Machine-learning estimates, not calculations

Within surrogate r2SCAN+rVV10, a FeB(001)/ZnTe(110) junction (remark: this method failed a lab check: work of separation) is found to have a work of separation W_sep of 1.16 J/m^2. Within surrogate r2SCAN+rVV10, an Al(100)/BiInO3(110) junction (remark: this method failed a lab check: work of separation) is found to have a work of separation W_sep of 1.06 J/m^2. a tetragonal YSi2(101)/rhombohedral BaTiO3(11-20) junction was studied in surrogate r2SCAN+rVV10 (remark: this method failed a lab check: work of separation), where its work of separation W_sep equals 1.18 J/m^2. Within surrogate r2SCAN+rVV10, Fm-3m Rh(111) on P21/c LaVO4(010) (remark: this method failed a lab check: work of separation) is found to have a work of separation W_sep of 0.88 J/m^2. a Xe(110)/BaMg2Bi2(0001) junction was studied in surrogate r2SCAN+rVV10, where its work of separation W_sep equals 0.15 J/m^2. P63/mmc Ti(10-11) on P42/nmc HfO2(101) was studied in surrogate r2SCAN+rVV10 (remark: this method failed a lab check: work of separation), where its work of separation W_sep equals 2.57 J/m^2. SiO2(110) (rutile type) with a Sb(0001) overlayer was studied in surrogate r2SCAN+rVV10 (remark: this method failed a lab check: a work of adhesion's change between two substrates), where its work of separation W_sep equals 0.34 J/m^2. a VRh3(110)/NiSb(10-11) junction was studied in surrogate r2SCAN+rVV10, where its work of separation W_sep equals 3.85 J/m^2.